Surrogate-model predictions

PtSb(101̄0) (P6₃/mmc) on an AlGaAs₂(100) (P4̄m2) [zincblende (110)] substrate by ML-r2SCAN+rVV10 (remark: this method failed a lab check: work of separation) -> ideal work of separation 1.4 J/m²
Co₂FeSi(110) (Fm3̄m) on a TaB₂(0001) (P6/mmm) substrate by ML-r2SCAN+rVV10 -> ideal work of separation 4.9 J/m²
Fm-3m Ca(110) on P4/mmm TiAl(101) by ML-r2SCAN+rVV10 -> ideal work of separation 1.6 J/m²
Im-3m Nb(100) on Fm-3m Pt(110) by ML-r2SCAN+rVV10 -> ideal work of separation 5.9 J/m²
FeB(001) (Pnma) on a LaCu₂(0001) (P6/mmm) substrate by ML-r2SCAN+rVV10 -> ideal work of separation 2.9 J/m²
LuPO₄(110) (I4₁/amd) on an AgScSe₂(101̄2) (P3̄m1) substrate by ML-r2SCAN+rVV10 -> ideal work of separation 0.4 J/m²
Ni₂Si(101) (Pnma) on a TlInTe₂(110) (I4/mcm) substrate by ML-r2SCAN+rVV10 (remark: this method failed a lab check: work of separation) -> ideal work of separation 1.5 J/m²
ZrTe₃(001) (P2₁/m) on a MoC(101̄0) (P6̄m2) substrate by ML-r2SCAN+rVV10 -> ideal work of separation 0.8 J/m²
Fm-3m ErSb(100) on Fd-3m LaRh2(100) by ML-r2SCAN+rVV10 -> ideal work of separation 2.1 J/m²